amorphous Co63P22Si15 was studied in ML-r2SCAN (remark: a learned potential made the glass), where its mass per unit volume equals 7.28 g/cc.
NaNdSe2 (R-3m) (at 300 K) was studied in ML-r2SCAN, where its monoisotopic lattice thermal conductivity equals 2.96 W/m·K.
Within ML-r2SCAN+rVV10, B-terminated VB2(0001) covered by Ni(111) (remark: this method failed a lab check) is found to have a reversible work per unit area to separate the interface into two free surfaces of 4.63 J/m².
Within ML-r2SCAN+rVV10, La2O2Se(01-11) on LaP(100) (remark: this method failed a lab check) is found to have a work per unit area to separate the interface into two free surfaces of 0.86 J/m².